Estimates for ideal, clean interfaces

platinum(001) on rhodium silicide (001) was studied in estimated r²SCAN+rVV10 (remark: this method has passed no lab check, and failed one on pairs that react), where its interfacial work of separation equals 3.75 J m-2.

Within estimated r²SCAN+rVV10, VRh3(111) on top of nickel disilicide (110) is found to have an interfacial work of separation of 4.25 J m-2.

Within estimated r²SCAN+rVV10, titanium aluminide (110) on top of Cr3C(011) is found to have an interfacial work of separation of 4.41 J m-2.

Pm-3m TbHg(111) on P4/mmm CoPt(100) was studied in estimated r²SCAN+rVV10, where its interfacial work of separation equals 4.03 J m-2.